Surrogate-model predictions

bixbyite scandium oxide [Ia-3, #206], C_i migration, neutral charge state / ML-r2SCAN meta-GGA / migration barrier: 2.27 eV
beta-gallium oxide, complex formed by a substitutional titanium impurity at the gallium site and a gallium interstitial / ML-estimated HSE06 hybrid DFT (remark: shallow levels aren't counted) / (+1/+3) level's depth below the conduction band minimum: 0.55 eV
wurtzite gallium nitride [P6_3mc, #186], complex formed by a substitutional iron impurity at the gallium site and a substitutional tungsten impurity at the gallium site / ML-predicted HSE06 hybrid DFT (remark: shallow levels aren't counted) / (0/+1) level relative to the valence band maximum: 2.4 eV
rutile titanium dioxide [P4_2/mnm, #136], complex formed by a substitutional indium impurity at the titanium site and an oxygen interstitial / ML-predicted HSE06 hybrid DFT (remark: shallow levels aren't counted) / (-1/0) level relative to the valence band maximum: 0.8 eV
c-boron nitride, complex formed by a substitutional magnesium impurity at the boron site and a substitutional titanium impurity at the boron site / ML-estimated HSE06 hybrid DFT / binding energy for E_F = E_v + E_g/2 (energy released on pairing): 0.99 eV
quartz (silica) [P3_221, #154], complex formed by potassium in an interstitial position and an oxygen interstitial / surrogate HSE06 hybrid DFT / binding energy for neutral defects (energy released on pairing): 5.04 eV
monoclinic hafnium oxide, complex formed by a substitutional cadmium impurity at the hafnium site and a substitutional scandium impurity at the hafnium site / surrogate HSE06 hybrid DFT (remark: shallow levels aren't counted) / (-1/0) level relative to the valence band maximum: 0.86 eV
3C-silicon carbide, complex formed by a substitutional phosphorus impurity at the carbon site and sodium in an interstitial position / ML-HSE06 hybrid DFT / binding energy for neutral defects (energy released on pairing): -0.34 eV
2H-molybdenum disulfide [P6_3/mmc, #194], complex formed by a substitutional fluorine impurity at the sulfur site and oxygen in an interstitial position / ML-predicted HSE06 hybrid DFT / binding energy for F_S^0 + O_i^0 ⇌ (F_S-O_i)^0 (energy released on pairing): 0.51 eV
MgO [Fm-3m], Re on Mg's site next to Zr on Mg's site / estimated HSE06 hybrid DFT (remark: shallow levels aren't counted) / (+1/+2) level relative to the valence band maximum: 4.33 eV
diamond cubic silicon, complex formed by tin at a substitutional site and iron in an interstitial position / ML-predicted HSE06 hybrid DFT / binding energy for p-type limit, E_F = E_v (energy released on pairing): 0.04 eV
gallium antimonide-I, complex formed by a substitutional oxygen impurity at the antimony site and chlorine in an interstitial position / estimated HSE06 hybrid DFT / binding energy for O_Sb^-1 + Cl_i^-1 ⇌ (O_Sb-Cl_i)^-2 (energy released on pairing): 0.73 eV
HZO [Pc, #7], complex formed by a substitutional magnesium impurity at the zirconium site and a missing zirconium atom, an ordered alloy / ML-estimated HSE06 hybrid DFT / binding energy for Mg_Zr^0 + v_Zr^0 ⇌ (Mg_Zr-v_Zr)^0 (energy released on pairing): 1.57 eV
cubic aluminum arsenide, complex formed by a substitutional carbon impurity at the arsenic site and a substitutional indium impurity at the aluminum site / ML-estimated HSE06 hybrid DFT / binding energy for neutral defects (energy released on pairing): 0.12 eV
WSe2 [P63/mmc], Ta migration by the interstitial mechanism, bulk 2H, charge -1 / estimated HSE06 hybrid DFT / migration barrier: 1.77 eV
monoclinic zirconia [P2_1/c, #14], complex formed by a substitutional aluminum impurity at the zirconium site and a substitutional boron impurity at the zirconium site / ML-estimated HSE06 hybrid DFT (remark: shallow levels aren't counted) / (+1/+2) level relative to the valence band maximum: 0.66 eV
zinc blende cadmium telluride [F-43m, #216], Sb_i migration, 1- charge state / surrogate r2SCAN meta-GGA / migration barrier: 0.66 eV
diamond-cubic germanium [Fd-3m, #227], W_i migration, 2+ charge state / estimated HSE06 hybrid DFT / migration barrier: 1.34 eV
sapphire (alumina), complex formed by a substitutional phosphorus impurity at the aluminum site and carbon in an interstitial position / ML-estimated HSE06 hybrid DFT / binding energy for P_Al^0 + C_i^-2 ⇌ (P_Al-C_i)^-2 (energy released on pairing): 2.99 eV
wurtzite ZnO [P63mc], Be on Zn's site next to Be on Zn's site / estimated HSE06 hybrid DFT (remark: shallow levels aren't counted) / (0/+1) level's depth below the conduction band minimum: 2.14 eV
zinc blende ZnSe [F-43m, #216], scandium–vacancy pair moving on the zinc sublattice, 1- charge state / ML-r2SCAN meta-GGA / migration barrier: 1.46 eV
fluorite ceria, complex formed by a substitutional nitrogen impurity at the oxygen site and a substitutional tungsten impurity at the cerium site / estimated HSE06 hybrid DFT (remark: shallow levels aren't counted) / (+6/+7) level relative to the valence band maximum: 0.93 eV
zinc-blende GaAs [F-43m], Si on As's site next to Y on Ga's site / surrogate HSE06 hybrid DFT (remark: shallow levels aren't counted) / (-1/0) level relative to the valence band maximum: 0.24 eV
2H-aluminum nitride, complex formed by a substitutional gallium impurity at the aluminum site and a substitutional manganese impurity at the aluminum site / surrogate HSE06 hybrid DFT / binding energy for E_F = E_v + E_g/2 (energy released on pairing): -0.04 eV
InGaAs2 [P-4m2], Ru migration by the interstitial mechanism, ordered zinc-blende, charge +2 / estimated r2SCAN meta-GGA / migration barrier: 0.86 eV
rhombohedral lanthanum aluminate [R-3c, #167], Au_i migration, 3+ charge state / surrogate r2SCAN meta-GGA / migration barrier: 2.18 eV
rutile SnO2 [P42/mnm], Re on Sn's site next to a vacancy of O / ML-estimated HSE06 hybrid DFT (remark: shallow levels aren't counted) / (0/+1) level relative to the valence band maximum: 2.82 eV
zinc blende indium phosphide [F-43m, #216], aluminum–vacancy pair moving on the indium sublattice, 3- charge state / ML-estimated HSE06 hybrid DFT / migration barrier: 2.25 eV
IGZO [P2/m, #10], complex formed by a substitutional barium impurity at the indium site and a substitutional nitrogen impurity at the oxygen site, an ordered alloy / surrogate HSE06 hybrid DFT / binding energy for Ba_In^-1 + N_O^0 ⇌ (Ba_In-N_O)^-1 (energy released on pairing): -0.25 eV
alpha-calcium fluoride, complex formed by copper in an interstitial position and hydrogen in an interstitial position / surrogate HSE06 hybrid DFT / binding energy for Cu_i^+1 + H_i^-1 ⇌ (Cu_i-H_i)^0 (energy released on pairing): 1.31 eV
cubic zinc sulfide, complex formed by a substitutional phosphorus impurity at the zinc site and manganese in an interstitial position / ML-estimated HSE06 hybrid DFT / binding energy for P_Zn^+1 + Mn_i^+2 ⇌ (P_Zn-Mn_i)^+3 (energy released on pairing): -0.45 eV
HfSiO4 [I41/amd], Cu on Si's site next to a vacancy of Si / ML-estimated HSE06 hybrid DFT / binding energy for p-type limit, E_F = E_v (energy released on pairing): 0.59 eV